# Predictions of a model fitted to DFT for known or invented materials

With ML-r2SCAN meta-GGA, we obtain for Hf<sub>2</sub>SiC (P6<sub>3</sub>/mmc) a C<sub>13</sub> of 113 GPa.

With ML-r2SCAN meta-GGA, we obtain for CaLi<sub>2</sub>N (P3m1) an absorptive part of the interband relative permittivity at 1.25 eV of 1.10.

With ML-r2SCAN meta-GGA, we obtain for Pt<sub>2</sub>Pd<sub>3</sub>Al<sub>4</sub>Mg<sub>6</sub>Hf<sub>10</sub> (R-3m) a C<sub>13</sub> of 71 GPa.

With ML-r2SCAN meta-GGA, we obtain for CuCo<sub>2</sub>Au (C2/m) a ρ × λ (worst axis) of 12.7 ×10⁻¹⁶ Ω m².

With ML-r2SCAN meta-GGA, we obtain for TiHf<sub>2</sub>CaN<sub>4</sub> (Imma) a bulk modulus B of 228 GPa.

Calculations on Bi25GaTe39 (P1) with ML-r2SCAN meta-GGA yield a lateral contraction ratio ν of 0.263.

With ML-r2SCAN meta-GGA, we obtain for SInNiIr (Pmmm) an E<sub>coh</sub> per atom of 4.54 eV per atom.

With ML-r2SCAN meta-GGA, we obtain for Pu<sub>3</sub>Sr<sub>4</sub>O<sub>10</sub> (I4/mmm) a m<sub>h</sub>* (ab plane) of 3.12 m0.